{"formula": "amorphous GeO₁.₂₆₃N₀.₄₉₁", "xc": "an ML model of a learned potential", "ρ [g/cc]": 3.7}
{"formula": "triclinic MnSi₂B₂O₈", "sg": "P1̄", "xc": "ML-r2SCAN+U", "m_h* [m₀]": 18}
{"formula": "Fm3̄m barium oxide (100)/P2/c scandium niobate (010) interface", "xc": "ML-r2SCAN+rVV10", "remark": "this method failed a lab check", "W_sep [J/m2]": 1.2}
{"formula": "trigonal Ca₂Bi₂Se₅", "sg": "P3̄m1", "xc": "ML-r2SCAN meta-GGA", "ε_∞ (r2SCAN)": 9}